Properties predicted by machine learning (not first-principles results)

Calculations on NiSiSe3 (P4/nmm) (at 300 K) with ML-r2SCAN+rVV10 yield an isotopically pure lattice thermal conductivity of 11.3 W/(m K).